Machine-learning estimates, not calculations

Formula & Functional & Remark & W_sep [J m-2] \\
\hline
rhombohedral nickel subsulfide (101̄1)/cubic Sc₃InN(100) & surrogate r2SCAN+rVV10 & - & 2.45 \\
orthorhombic platinum digermanide (110)/cubic ScRh₃(100) & surrogate r2SCAN+rVV10 & - & 3.89 \\
Pm-3m BaZrO3(100) on F-43m LuNiSb(100) & surrogate r2SCAN+rVV10 & - & 1.93 \\
cubic FeNi₃(110)/hexagonal palladium monotelluride (101̄0) & surrogate r2SCAN+rVV10 & - & 2.46 \\
tetragonal manganese dioxide (100)/monoclinic lanthanum oxyorthosilicate (010) & surrogate r2SCAN+rVV10 & - & 1.15 \\
CoAl(110) on CaTiO3(001) (orthorhombic perovskite structure) & surrogate r2SCAN+rVV10 & this method failed a lab check: a work of adhesion's change between two substrates & 1.09 \\
cubic VFeSb(100)/cubic carbon(100) & surrogate r2SCAN+rVV10 & - & 3.84 \\
tetragonal Gd₂BiO₂(001)/tetragonal tantalum dioxide (110) & surrogate r2SCAN+rVV10 & - & 2.53 \\
tetragonal Ti₄O₅(101)/hexagonal yttrium diboride (101̄0) & surrogate r2SCAN+rVV10 & - & 5.14 \\
cubic cobalt disilicide (110)/rhombohedral tellurium trioxide (011̄2) & surrogate r2SCAN+rVV10 & this method failed a lab check: work of separation & 4.36 \\
hexagonal Pt₂Ge(112̄1)/orthorhombic Ge₂ON₂(100) & surrogate r2SCAN+rVV10 & this method failed a lab check: work of separation & 2.24 \\
tetragonal tungsten disilicide (110)/tetragonal NbRu(101) & surrogate r2SCAN+rVV10 & - & 4.79 \\